Values estimated by a neural network for possibly hypothetical materials

When the O interstitial in trigonal Bi4 Se7 Si1 [P-3m1, no. 164] is calculated with an ML model of the study of a defect (r2SCAN+rVV10, against HSE06's band edges) (remark: further charges may be stable), the defect's formation energy in mid-gap, under the growth that favours it is 1.13 eV.